Task: estimate the ML-r²SCAN result for La3In2Al3O12 in P-421m.
Answer: energy of formation including the spin-orbit interaction -3.1 eV atom⁻¹

Q: What does ML-r²SCAN give for Ag2 Al2 Ir1 Sr3 Zn4 in C222?
A: The reflectance at 550 nm is 61 %.

Q: What does ML-r²SCAN+U give for Ni2 Rb3 S8 in R-3m?
A: The Fermi-level density of states is 0.29 per eV per atom.

Task: estimate the ML-r²SCAN result for Bi2 S3 Sr2 Te2 in C2/c.
Answer: conduction-band polaron mass 0.32 m_e